ML-r²SCAN+rVV10 predicts that ML tin diselenide on an aluminum(100) electrode has a unrelaxed work of separation of 5.86 J/m².
ML-r²SCAN+rVV10 predicts that copper(I) iodide (110) (F-43m)/alumina(0001) (R-3c), lattice match 2 (remark: this method failed a lab check) has a work of separation of 0.40 J/m².
ML-r²SCAN gives Pd2AuAs (space group Fm-3m) a bulk modulus of 150 GPa.
ML-HSE06 predicts that I$_\text{Te}$ in RhSiTe (space group Pbca, #61) (remark: further charges may be stable) has a transition level above valence band (+1/0) of 0.75 eV.
ML-r²SCAN on a learned potential's paths predicts that Ca migration by the vacancy mechanism in CaAg2O4 (space group I41/a) (charge: 2, path: the easiest) has a migration barrier of 1.82 eV.
ML-r²SCAN+rVV10 with HSE06 band edges predicts that copper aluminum disulfide (101) (I-42d) with a MgBe$_2$N$_2$(10-11) (P-3m1) overlayer has a valence offset (film less substrate) of 0.09 eV.
ML-HSE06 + SOC gives the In$_x$Al$_{1-x}$N (x = 0.0625)–In$_x$Al$_{1-x}$N (x = 0.125) heterointerface, strained to GaN (10−10) (remark: this method failed a lab check) a hole barrier from the first layer into the second of -0.14 eV.
ML-r²SCAN with HSE06 band edges predicts that S$_\text{O}$ in Ca$_2$Bi$_2$O$_7$ (space group Imma, #74) (remark: further charges may be stable) has a transition level above valence band (+1/0) of 1.72 eV.
ML-r²SCAN with hybrid band edges predicts that amorphous Lu0.8Ho0.2O0.91N0.39 on GaN (remark: a learned potential made the glass; this method failed a lab check; 4f levels left out) has an electron barrier of 0.84 eV.
ML-r²SCAN+rVV10 predicts that amorphous (SiO$_2$)$_{0.637}$(P$_2$O$_5$)$_{0.25}$(HfO$_2$)$_{0.112}$ (remark: a learned potential made the glass) has a density of 2.81 g/cm³.
ML-r²SCAN+rVV10 predicts that Hf$_2$Ag$_2$AsP$_6$Os (space group C2/m, #12) has a shear modulus of 61 GPa.
ML-r²SCAN with HSE06 band edges gives a Sn-on-K antisite (Sn<sub>K</sub>) in CuK<sub>3</sub>Se<sub>7</sub>Sn (space group #173) (remark: further charges may be stable) a transition level above valence band (0/-1) of 1.30 eV.